CdAlAsSe (R3m), Cr on Al's site, in the growth that favours it most
functional: ML-r2SCAN+rVV10 with HSE06 band edges
remark: further charges may be stable
ΔEf(q = +2) with the Fermi energy at the VBM: 1.29 eV

Y2O2Se (P-3m1), vacancy on the Se sublattice (V_{Se}), at the defect's most favorable μ limit
functional: ML-r2SCAN with HSE06 band edges
remark: further charges may be stable
ΔEf(q = +2) with the Fermi energy at the VBM: -3.37 eV

ZrCu4Ag4Ir6S15 (I-4), interstitial S (S_{i}), at the defect's most favorable μ limit
functional: ML-r2SCAN with HSE06 band edges
remark: further charges may be stable
ΔEf(q = +2) with the Fermi energy at the VBM: 1.89 eV

α-Li3BO3, vacancy on the O sublattice (V_{O}), at the defect's most favorable μ limit
functional: ML-r2SCAN with HSE06 band edges
remark: further charges may be stable
ΔEf(q = +2) with the Fermi energy at the VBM: -4.73 eV

SC2 (P42/mnm), interstitial C (C_{i}), at the defect's most favorable μ limit
functional: ML-r2SCAN+rVV10 with HSE06 band edges
remark: further charges may be stable
ΔEf(q = +2) with the Fermi energy at the VBM: 2.50 eV

YGaO3 (Pnma), Y-on-Ga antisite defect (Y_{Ga}), at the defect's most favorable μ limit
functional: ML-r2SCAN with HSE06 band edges
remark: further charges may be stable
ΔEf(q = +2) with the Fermi energy at the VBM: 1.04 eV

PbO (Pbcm), O-site Rh (Rh_{O}), at the defect's most favorable μ limit
functional: ML-r2SCAN+rVV10 with HSE06 band edges
remark: further charges may be stable
ΔEf(q = +2) with the Fermi energy at the VBM: -0.32 eV

FePa2S6 (P21/c), Pa-site Er (Er_{Pa}), at the defect's most favorable μ limit
functional: ML-r2SCAN+rVV10 with HSE06 band edges
remark: further charges may be stable
ΔEf(q = +2) with the Fermi energy at the VBM: 1.09 eV

BaBiScS4 (C2/m), Sc vacancy, in the growth that favours it most
functional: ML-r2SCAN with HSE06 band edges
remark: further charges may be stable
ΔEf(q = +2) with the Fermi energy at the VBM: 0.64 eV

CdMoTeO6 (P-421m), O-site Pt (Pt_{O}), at the defect's most favorable μ limit
functional: ML-r2SCAN+rVV10 with HSE06 band edges
remark: further charges may be stable
ΔEf(q = +2) with the Fermi energy at the VBM: -1.16 eV

CaAl2O4 (P21/c), O-site N (N_{O}), at the defect's most favorable μ limit
functional: ML-r2SCAN with HSE06 band edges
remark: further charges may be stable
ΔEf(q = +2) with the Fermi energy at the VBM: -0.40 eV

ZnInAsS (R3m), Zn vacancy, in the growth that favours it most
functional: ML-r2SCAN+rVV10 with HSE06 band edges
remark: further charges may be stable
ΔEf(q = +2) with the Fermi energy at the VBM: 2.24 eV

LaAlTeO6 (P-3), interstitial Te (Te_{i}), at the defect's most favorable μ limit
functional: ML-r2SCAN with HSE06 band edges
remark: further charges may be stable
ΔEf(q = +2) with the Fermi energy at the VBM: -1.18 eV

Ag2TaO2(AsO4) (P-1), interstitial O (O_{i}), at the defect's most favorable μ limit
functional: ML-r2SCAN with HSE06 band edges
remark: further charges may be stable
ΔEf(q = +2) with the Fermi energy at the VBM: 1.66 eV

Mg2SnSiP4 (I-4), Sn-on-Si antisite defect (Sn_{Si}), at the defect's most favorable μ limit
functional: ML-r2SCAN with HSE06 band edges
remark: further charges may be stable
ΔEf(q = +2) with the Fermi energy at the VBM: 0.78 eV

CaGa4S7 (Pmn21), vacancy on the Ga sublattice (V_{Ga}), at the defect's most favorable μ limit
functional: ML-r2SCAN with HSE06 band edges
remark: further charges may be stable
ΔEf(q = +2) with the Fermi energy at the VBM: 0.24 eV